Properties predicted by machine learning for materials that may not exist (not first-principles results)

Formula	Symmetry	Method	Remark	Result
melt-quenched amorphous Ta-Te (49 at.% Te, balance Ta)	-	ML-r2SCAN+rVV10	a learned potential made the glass	Young's modulus 45.9 GPa
tetragonal Ta₂CuAu	P4mm, #99	ML-r²SCAN	-	shear modulus 61 GPa